Estimated by a model fitted to DFT

ML-HSE06 run on wurtzite AlN, Fe_Al-V_Al pair (remark: shallow levels aren't counted) finished: -2/-3 thermodynamic level below the CBM = 2.71 eV